ML estimates for known or invented materials (not calculations).

According to ML-PBEsol with spin–orbit coupling, Sc₃In₇Po₆Pt₃ [P6̄2m] has a room-temperature resistivity of 89 μΩ-cm. At the ML-r²SCAN with HSE06 band edges level, Al at the Si position (AlSi) in BaSi₆ON₈ [Imm2] (in the growth limit that most favours this defect) (remark: further charges may be stable) shows a midgap formation energy of 0.22 eV. According to ML-r2SCAN, the LaPt₂Au₃(112̄0) surface [P6/mmm] has a surface formation energy of 1.21 J/m². According to ML-r²SCANh, KCaSiO₃(OH) [P2₁] (remark: without LO-TO splitting) has a top zone-centre optical mode of 2837 1/cm.